Surrogate-model predictions

Task: estimate the ML-estimated r2SCAN+rVV10 result for scheelite-type SrZnF4 (001) with a cubic HfN (100) overlayer (remark: this method failed a lab check: work of separation).
Answer: work of separation (WoS) 1.8 J/m2

Task: estimate the ML-estimated r2SCAN+rVV10 result for CsCl-type YbIn (100) with a bcc Ta (110) overlayer.
Answer: work of separation (WoS) 2.9 J/m2

Task: estimate the ML-estimated r2SCAN+rVV10 result for orthorhombic Sr3Sn2O7 (100) with a cubic LuMg (100) overlayer (remark: this method failed a lab check: work of separation).
Answer: work of separation (WoS) 1.7 J/m2

Task: estimate the ML-estimated r2SCAN+rVV10 result for L12 CuAu3 (111) with a bcc Li (110) overlayer.
Answer: work of separation (WoS) 2.4 J/m2

Task: estimate the ML-estimated r2SCAN+rVV10 result for tetragonal FePt (101) with a hexagonal NbSe2 (0001) overlayer.
Answer: work of separation (WoS) 1.3 J/m2

Q: What does ML-estimated r2SCAN+rVV10 give for rhombohedral Sr2NI (0001) with an orthorhombic HfTe5 (010) overlayer (remark: this method failed a lab check: work of separation)?
A: The work of separation (WoS) is 0.3 J/m2.

Q: What does ML-estimated r2SCAN+rVV10 give for rhombohedral CaCN2 (01-12) with a C15 ZrW2 (110) overlayer (remark: this method failed a lab check: work of separation)?
A: The work of separation (WoS) is 1.6 J/m2.

Task: estimate the ML-estimated r2SCAN+rVV10 result for CoAl (110) on N-ended Ti3AlN (111) (remark: this method has passed no lab check, and failed one on pairs that react).
Answer: interfacial cleavage energy 3.2 J/m2